Learned estimates of DFT results for materials that may not exist:

At the ML-r²SCAN+rVV10 level, the titanium nitride (001)/potassium tantalate (110) interface (remark: this method failed a lab check) shows a work of separation of 0.94 J/m².

At the ML-DFT-HSE06 level, the (100) surface of InGa7O12 [P-1] (from the bulk band edges) shows an ionization energy of 8.88 eV.

According to ML-r²SCAN+rVV10, a-Ti0.49La0.42Te0.09Ox (remark: a learned potential made the glass) has a density of 5.23 g/cm³.

At the ML-DFT-r2SCAN level, Zr3AuPt2ZnAl2 [Amm2] shows a plasma frequency of 3.15 eV.

At the ML-r²SCAN+rVV10 level, a-Ta–La–H (57 at.% Ta, 36 at.% La and 7 at.% H, density 2.860 g/cm³) (remark: a learned potential made the glass) shows a Young's modulus of 89 GPa.

According to ML-DFT-r2SCAN, Ti4TaSc5 [P4/mmm] has an estimated band gap of 0.00 eV.

According to ML-r²SCAN+rVV10 with HSE06 band edges, the sodium (110)/beryllium oxide (11−20) interface has an electron barrier of 3.53 eV.

At the ML-DFT-r2SCAN level, HoNi4O8 (0001) [R-3m, no. 166] (remark: 4f levels left out) shows an ionization energy of 3.05 eV.

At the ML-DFT-r2SCAN level, Ag2Sn [Fm-3m, no. 225] shows a bulk modulus of 75 GPa.

At the ML-DFT-r2SCAN level, GaHf2NbO8 (010) [Immm, no. 71] shows an ionization energy of 7.67 eV.

At the ML-DFT-r2SCAN level, Ag2GaInTe4 (121) [I-4, no. 82] shows a surface energy of 0.35 J/m2.

According to ML-r²SCAN+rVV10, BaLaAuS3 [Pnma] (remark: without LO-TO splitting) has a highest zone-center phonon frequency of 299 cm-1.

According to ML-r²SCAN+rVV10 with HSE06 band edges, the silica (001) [P43212]/tetragonal CuBSe2 (101) heterojunction has a valence offset (film less substrate) of -3.75 eV.

At the ML-r²SCAN+rVV10, without spin-orbit coupling, over all directions level, BaCu4O10Se3Te [P21/m, no. 11] shows a mean electron effective mass of 5.0 m_e.

At the ML-r²SCAN+U level, indium arsenate (11-1) [P21/c, no. 14] shows an ionization energy of 8.14 eV.

At the ML-DFT-HSE06 level, Ca2N4SbSc (111) [P2/c, no. 13] (from the bulk band edges) shows an ionization energy of 4.17 eV.